| Compound | Symmetry | System | Functional | Ionisation energy [eV] |
|---|---|---|---|---|
| yttrium aluminum fluoride (YAl2F9) | P-3m1 | (01-11) surface, from the bulk band edges | ML-HSE06 | 11.76 |